Estimates, from a fitted model

Columns: ML-estimated Debye temperature [K]; ML-estimated heat conductivity [W/(m K)]; ML-estimated atomic volume Ω [Å³]; ML-estimated highest phonon frequency [cm⁻¹]; ML-estimated point of fusion [K]
Cu2MgEr is 260 36 17.99 243 1100
Co1.25Ge0.7Si0.3 is 425 9 12.35 405 1300
AlDyMn is 298 3.2 20.1 302 1400
Ti3Al0.5Sn0.5 is 389 5.5 17.46 334 1800
GaBe2Sn2 is 305 36 18.31 418 780
GdTlCu4 is 263 1.8 16.00 239 1200
Ga4Ca2Ba2O10 is 407 2.5 14.10 775 1800
FeO2Se2 is 282 3.2 16.72 644 940
AlZn4Ni is 362 58 14.13 334 960
Fe0.89Rh1.11 is 361 38 13.51 242 1700
KTa2Se2 is 197 5.8 22.9 254 1700
Ni13Ga21Pd6 is 340 32 13.43 265 1200
LaCrPO0.94F0.06 is 313 3.3 17.49 509 1800
AsC3Se3OF10 is 170 1.0 16.45 1535 330
Fe3Si7 is 730 12 12.57 506 1600
Ti2Ag2Sb2O is 206 1.2 18.42 461 1300